ML-r2SCAN+rVV10 with HSE06 band edges predicts that Fe(110) on LaAlO3(11−20) (rhombohedral perovskite structure) has an electron barrier of 1.36 eV. ML-r2SCAN with HSE06 band edges predicts that Pd at the W position in trigonal LaAlWO<sub>6</sub> in P312 (remark: further charges may be stable) has a transition level above valence band (+1/0) of 1.07 eV. ML-hybrid DFT (HSE06) predicts that Pu at the As position in tetragonal Mg<sub>2</sub>SnSiAs<sub>4</sub> in I-4 (remark: further charges may be stable) has a transition level above valence band (0/-1) of 1.19 eV. ML-r2SCAN+rVV10 with HSE06 band edges predicts that a film of orthorhombic LaRh (001) on cubic GaAs (110) (remark: this method failed a lab check) has an electron barrier of 0.75 eV. ML-DFT (r2SCAN) gives the (10-1) surface of Li7Se2 in P21/c a surface energy of 0.41 J/m². ML-hybrid DFT (HSE06) predicts that triclinic YI<sub>3</sub> in P1 has an estimated band gap of 3.53 eV. ML-RPBE gives the (10-14) surface of TaZnGe in P63/mmc an adsorption energy of H by RPBE of -0.44 eV. ML-DFT (r2SCAN) gives orthorhombic Sc<sub>2</sub>Bi<sub>2</sub>AsSe in Pnma (remark: without LO-TO splitting) a highest zone-center phonon frequency of 242 cm⁻¹. ML-DFT (r2SCAN) gives NaY6Zr2N9 in R3m an electronic permittivity of 8.1. ML-r2SCAN+rVV10 predicts that the (10-10) surface of CaLaGe in P63/mmc has a work function of 2.63 eV. ML-r2SCAN+rVV10 gives the NbOsTe<sub>4</sub> bilayer (remark: this method failed a lab check) a work of separation of 0.374 J/m². ML-DFT (r2SCAN) gives a neutral missing Ag atom in orthorhombic ScPdAg in Cmcm (Ag-rich) a formation energy of 0.87 eV.